Estimates for ideal, clean interfaces

formula & theory & W$_{sep}$ [J m-2] \\
\hline
film of P6$_{3}$/mmc CaIn$_{2}$P$_{2}$(0001) on C2/m arsenic telluride (001) & ML-estimated r2SCAN+rVV10 & 0.99 \\
film of C2/m niobium ditelluride (20$\bar{1}$) on I$\bar{4}$3d yttrium sesquicarbide (110) & ML-estimated r2SCAN+rVV10 & 1.7 \\
film of Fm$\bar{3}$m nickel oxide (100) on P4/nmm strontium hydride bromide (001) & ML-estimated r2SCAN+rVV10 & 0.44 \\
Im-3m Ra(110) on Cmcm BaPd(010) & ML-estimated r2SCAN+rVV10 & 0.65 \\